Machine-learning estimates, not calculations

Q: What does estimated HSE06 give for one N atom in an interstitial position with the O vacancy as its nearest neighbour in baddeleyite (ZrO2)?
A: The binding energy (positive if they attract) (v_O(+1) + N_i(-2) → v_O–N_i(-1)) is 2.13 eV.

Q: What does surrogate HSE06 give for the Bi-on-Ge substitution as a nearest neighbour of Sc substituting for Ge in zinc-blende SiGe (an ordered alloy)?
A: The binding energy when E_F lies at the valence band's top is 0.31 eV.

Q: What does ML-predicted HSE06 give for Be in an interstitial position neighboring vanadium in an interstitial position in w-AlN?
A: The E_bind (positive = bound) for Be_i^{0} + vanadium_i^{0} -> (Be_i-vanadium_i)^{0} is 1.05 eV.

Task: estimate the ML-estimated HSE06 result for Ti on B's site next to interstitial Cr in zinc-blende BAs.
Answer: binding energy (positive if they attract) (Ti_B(0) + Cr_i(0) → Ti_B–Cr_i(0)) 0.67 eV

Task: estimate the estimated HSE06 result for one Cu atom in an interstitial position immediately neighbouring the Ba_B substitutional defect in h-BN (P63/mmc).
Answer: binding energy associated with Ba_B(+1) + Cu_i(+1) → Ba_B–Cu_i(+2) 0.73 eV

Q: What does surrogate HSE06 give for the 1NN complex of F occupying one O site with Y on the Si sublattice in Si2N2O (Cmc21) (remark: shallow levels aren't counted)?
A: The transition level below conduction band (0/-2) is 1.78 eV.

Task: estimate the surrogate HSE06 result for Mg on Sn's site next to P on O's site in cassiterite (SnO2).
Answer: stabilization energy of the pair in Mg_Sn(-2) + P_O(+1) → Mg_Sn–P_O(-1) 1.54 eV

Task: estimate the ML-HSE06 result for Ca substituting for Zn next to Zn substituting for O in InGaZnO4 (P2/m) (an ordered alloy).
Answer: fixed-charge binding energy (q = +1) 0.35 eV

Task: estimate the ML-predicted r2SCAN result for Ag migration by the vacancy mechanism in NiSi2 (Fm-3m) (fluorite-type, on Si's site, paired with a vacancy of Si).
Answer: rate-limiting migration barrier 1.82 eV

Task: estimate the surrogate HSE06 result for Ca replacing a Si atom next to a Cr_i interstitial in c-Si (remark: shallow levels aren't counted).
Answer: (0/-1) level measured from the valence band maximum 0.89 eV

Q: What does surrogate HSE06 give for a nearest-neighbor pair of a Ni_Si substitution and germanium replacing a silicon atom in 4H-SiC (remark: shallow levels aren't counted)?
A: The transition level for -1/-2 relative to the VBM is 2.23 eV.

Task: estimate the ML-HSE06 result for interstitial Na beside interstitial Fe in α-quartz SiO2 (P3221).
Answer: binding energy associated with Fe_i(0) + Na_i(-1) → Fe_i–Na_i(-1) 0.88 eV

Task: estimate the surrogate HSE06 result for Sb on the Ge site next to a Mn interstitial in diamond-cubic Ge (remark: shallow levels aren't counted).
Answer: +1/0 ionization level above the VBM 0.69 eV

Task: estimate the surrogate HSE06 result for the Ta_Al-Co_i complex in zinc-blende AlAs (remark: shallow levels aren't counted).
Answer: transition level for +3/+2 relative to the VBM 0.44 eV

Task: estimate the surrogate HSE06 result for Bi_int in the +1 charge state in GeO2 (P42/mnm) (rutile).
Answer: hopping barrier for long-range diffusion 1.18 eV

Task: estimate the estimated HSE06 result for the Zn_Si-V_Si pair in beta-Si3N4 (P63/m) (remark: shallow levels aren't counted).
Answer: (+1/0) level measured from the valence band maximum 0.22 eV

Task: estimate the ML-HSE06 result for calcium on the aluminum site paired with lithium substituting for aluminum in α-Al2O3.
Answer: complex binding energy, Ca_Al(0) + Li_Al(+1) → Ca_Al–Li_Al(+1) 1.4 eV

Task: estimate the surrogate HSE06 result for the 1NN complex of the O-on-Ti substitution with a vacancy on the O sublattice in rutile TiO2.
Answer: fixed-charge binding energy (q = -2) 1.32 eV

Q: What does estimated HSE06 give for yttrium replacing a hafnium atom beside copper at a zirconium site in HfZrO4 (Pc) (an ordered alloy)?
A: The charge-conserving binding energy for Cu_Zr(0) + Y_Hf(-1) → Cu_Zr–Y_Hf(-1) is 0.67 eV.

Task: estimate the ML-estimated HSE06 result for the nearest-neighbour configuration of the Ga_Sc substitutional defect and one As atom in place of a host Sc atom in cubic Sc2O3 (Ia-3).
Answer: binding energy of the pair in charge state -2 0.34 eV

Task: estimate the ML-predicted HSE06 result for the nearest-neighbour pair of Nb substituting for Ce and a single W atom replacing Ce in fluorite CeO2 (remark: shallow levels aren't counted).
Answer: +1/0 level, VBM-referenced 3.08 eV

Q: What does ML-predicted HSE06 give for the complex formed by K at an interstitial site and vanadium at an interstitial site in monoclinic hafnium oxide (P21/c) (remark: shallow levels aren't counted)?
A: The E(0/−) - E_VBM is 5.22 eV.

Q: What does ML-predicted HSE06 give for a Fe atom at an interstitial site next to a H atom at an interstitial site in bixbyite In2O3?
A: The complex binding energy for total charge +3 is -0.5 eV.

Task: estimate the ML-predicted HSE06 result for a vacancy on the Zn sublattice and the In_Zn substitutional defect side by side in ZnTe (F-43m) (remark: shallow levels aren't counted).
Answer: ε(+1/0) above the valence band maximum 0.08 eV